Surrogate-model predictions for known or invented materials (not calculations):

[ML-r2SCAN+rVV10] melt-quenched amorphous Hf0.7Na0.3O0.93N0.42 (remark: a learned potential made the glass): Young's modulus = 115 GPa
[ML-r2SCAN+rVV10] bilayer of ErCl3 (remark: this method failed a lab check): work of separation = 0.176 J/m²
[ML-DFT (r2SCAN)] Pd5Th (Pnma): estimated band gap = 0.00 eV
[ML-DFT (r2SCAN)] Sr2Bi2BeTi3O12 (C2), (010) surface: surface energy = 1.08 J/m²
[ML-DFT (r2SCAN)] Ag18Mg9La6SrBa2 (Pmm2), (132) slab: adsorption energy of CO by r2SCAN = -1.58 eV
[ML-DFT (r2SCAN)] IrCuV4Al2 (P21/m): estimated band gap = 0.00 eV
[ML-DFT (r2SCAN)] Ta3Lu on amorphous SiO2 (remark: a learned potential made the glass; this method failed a lab check): effective work function = 3.48 eV
[ML-r2SCAN+rVV10] KH (100) on top of Sc2S3 (001) (remark: this method failed a lab check): work of separation = 0.75 J/m²
[an ML model of a dielectric-dependent hybrid+SOC] β-(InxGa1−x)2O3 (x = 0.125)/β-Al1.25In0.5Ga0.25O3 heterojunction, coherently strained to (001)-oriented β-Al0.75In0.5Ga0.75O3 (remark: this method failed a lab check): hole barrier from the first layer into the second = 0.19 eV
[ML-r2SCAN with HSE06 band edges] Ni2In3/H-terminated diamond (001) (remark: this method failed a lab check): electron barrier = 4.91 eV
[ML-r2SCAN+rVV10] C2/m BiS2(10-1) on P-6m2 WC(10-10) (remark: this method failed a lab check): work of separation = 1.44 J/m²
[ML-DFT (r2SCAN)] Pt4BiCd3La3K3 (P4/mmm): shear modulus = 15.4 GPa